Calculated results with some random noise added

[approximate r2SCAN] 4H-carborundum, migration of the gold interstitial, 1- charge state: migration barrier within the (0 0 1) plane = 1.83 eV
[approximate r2SCAN] wurtzite beryllium monoxide, migration of the gold interstitial, 1- charge state (remark: In r2SCAN a form with the displaced host atom further from the guest, or the host further rearranged, lies up to 0.3 eV below the lowest compact form): migration barrier within the (0 0 1) plane = 1.16 eV
[approximate HSE06] diamond-cubic germanium, migration of the lithium interstitial, 1+ charge state: 3D migration energy barrier E_m = 0.39 eV
[approximate r2SCAN] rutile germanium(IV) oxide, aluminum–vacancy pair moving on the germanium sublattice, 5- charge state (remark: The guest and the vacancy have formal charges of one sign, so they may repel, and be kept together only by the definition): migration barrier along [1 -1 0] = 3.22 eV
[approximate r2SCAN] wurtzite zinc monoxide, migration of the platinum interstitial, 1+ charge state, unpaired electrons: 1: migration barrier within the (0 0 1) plane = 0.55 eV